Estimates, from a fitted model

In the case of Mg3Nb2, the room-temperature ML-estimated bulk modulus is 77 GPa.

Exercise 4. Use the fact that the ML-estimated incompressibility of HgY2Se4 is 73 GPa.

Sample: Cs2FeF5. Known ML-estimated compression modulus: 19.2 GPa.

# ML-estimated bulk modulus of TiIO: 44.6 GPa

The ML-estimated bulk modulus B of TiPbO4 is of order 202 gigapascals.

Keep in mind that the ML-estimated bulk modulus of Li2Hg3S3O10 is 31 GPa.

Yes — the room-temperature ML-estimated compression modulus of Pb3ZnNb2O9 is 143 GPa.

In what follows, the ML-estimated bulk modulus of PrAl0.3Rh0.7In2 is taken as 80 gigapascals.